# Neural-network predictions (not first-principles results)

Calculations on triclinic C$_{3}$I$_{6}$N$_{8}$ (space group P$\bar{1}$) with ML-r2SCAN+rVV10 yield an effective mass of holes of 2.01 m₀. With ML-r2SCAN+rVV10, we obtain for monoclinic Bi$_{5}$Ru$_{2}$O$_{12}$ (space group C2/m) an effective mass of holes of 2.14 m₀. With ML-r2SCAN+U+rVV10, we obtain for orthorhombic CaMn$_{3}$Pb$_{2}$I$_{12}$ (space group Pmmm) an effective mass of holes of 1.55 m₀. Calculations on La3CuO5 (space group P21/m) with ML-r2SCAN+rVV10 yield an effective mass of holes of 4.7 m₀. Calculations on trigonal GeIBr (space group P$\bar{3}$m1) with an ML model of a calculation of effective masses (r2SCAN on HSE06+D3's structure, without spin-orbit coupling) yield an average hole effective mass of 1.68 m₀. With ML-r2SCAN, we obtain for monoclinic K$_{2}$Hg$_{2}$PoO$_{6}$ (space group C2/m) an effective mass of holes of 4.1 m₀. With ML-r2SCAN+U+rVV10, we obtain for trigonal RbCaPuCl$_{6}$ (space group P$\bar{3}$1c) an effective mass of holes of 45 m₀. With ML-r2SCAN, we obtain for monoclinic Na$_{4}$H$_{12}$IrPtO$_{12}$ (space group C2/c) an effective mass of holes of 15.6 m₀. Calculations on monoclinic ScSCl (space group Cm) with ML-r2SCAN+rVV10 yield an effective mass of holes of 0.92 m₀. Calculations on SnNF (space group C2/m) with ML-r2SCAN yield an effective mass of holes of 1.56 m₀. With ML-r2SCAN, we obtain for monoclinic K$_{2}$(HNO$_{3}$)F·H$_{2}$O (space group P2$_{1}$/m) an effective mass of holes of 23.1 m₀. Calculations on monoclinic Rb$_{2}$SiO$_{3}$ (space group C2/m) with ML-r2SCAN+rVV10 yield an effective mass of holes of 7.9 m₀. Calculations on CaBi2NbO6 (space group R-3) with ML-r2SCAN yield an effective mass of holes of 5.0 m₀. With ML-r2SCAN+rVV10, we obtain for monoclinic C$_{14}$H$_{15}$BrO$_{3}$ (space group P2$_{1}$) an effective mass of holes of 10.2 m₀. With ML-r2SCAN+U, we obtain for Tl4SrCo3F12 (space group Im-3m) an effective mass of holes of 14.3 m₀. Calculations on vlasovite (Na$_{2}$ZrSi$_{4}$O$_{11}$) (space group C2/c) with ML-r2SCAN yield an effective mass of holes of 5.1 m₀. Calculations on Sr7Ca2Al3Se12F3 (space group P1) with ML-r2SCAN yield an effective mass of holes of 2.32 m₀. Calculations on monoclinic AgCuHgZnI$_{6}$ (space group C2) with ML-r2SCAN+rVV10 yield an effective mass of holes of 1.58 m₀. With ML-r2SCAN+rVV10, we obtain for monoclinic HAs$_{2}$PO$_{6}$ (space group P2$_{1}$/c) an effective mass of holes of 2.59 m₀. With ML-r2SCAN, we obtain for monoclinic Na$_{2}$Er$_{2}$B$_{2}$SeO$_{10}$ (space group P2$_{1}$/c) an effective mass of holes of 15.3 m₀. Calculations on triclinic C$_{12}$H$_{18}$Cd$_{3}$N$_{12}$O$_{2}$S$_{4}$ (space group P$\bar{1}$) with ML-r2SCAN+rVV10 yield an effective mass of holes of 10.2 m₀. With ML-r2SCAN+rVV10, we obtain for triclinic C$_{14}$Li$_{24}$Cu$_{2}$O$_{22}$ (space group P$\bar{1}$) an effective mass of holes of 11.3 m₀. With ML-r2SCAN+rVV10, we obtain for C8H14HgO12 (space group P-1) an effective mass of holes of 7.8 m₀. With ML-r2SCAN+rVV10, we obtain for trigonal Rb$_{3}$KNa$_{2}$Bi$_{2}$ (space group P3m1) an effective mass of holes of 2.63 m₀.